compound, symmetry, system, theory, remark, result
AuGe, #221, -, ML-r2SCAN, -, interband ε2 (0.75 eV) 32.2
Cs7SbTe2, #11, -, ML-r2SCAN+rVV10, -, Debye temperature of the mean phonon frequency 125 K
CuPdSi2O6, Pmma, -, ML-r2SCAN+U shifted to the HSE06 gap, -, onset of direct absorption at 1 per μm 3.70 eV
C4H6CaO6, #31, -, ML-r2SCAN+rVV10 shifted to the HSE06 gap, -, estimated onset above band gap 0.135 eV
"Pn-3m SiC2N4(110) on Fmmm Cs2P3(111), fit 2", -, -, ML-r2SCAN+rVV10, -, interface dipole 2.00 eV
Pt(001)/FeSi-type CoSi(110), -, -, ML-r2SCAN+rVV10, -, spacing 1.31 Å
RbTlTeWO5, I-4, -, ML-r2SCAN+rVV10, -, hole density of states mass 5.9 m_e
barium tin oxide, #221, Ba-site Dy, ML-HSE06, further charges may be stable; 4f levels left out, transition level below conduction band (+1/0) 0.00 eV
Sr2Pd3PtTe4, #115, -, ML-r2SCAN, -, interband ε2 (3 eV) 7.26
Pr3PdFe2, #174, -, ML-r2SCAN, -, reflectance (633 nm) 57.2 %
Ba5Ni4Zn, #12, -, ML-r2SCAN, -, resistivity times mean free path 37.1 ×10⁻¹⁶ Ω m²
C8H8N4O2Se, Cc, -, ML-r2SCAN+rVV10, -, elastic constant (C66) 5.9 GPa